These calculated values have been blurred a little, so none is exact

[approximate hybrid DFT (HSE06)] aluminium arsenide (AlAs), (H_i–H_i) defect complex: binding energy (Fermi level in the middle of the gap, positive means attraction) = 2.17 eV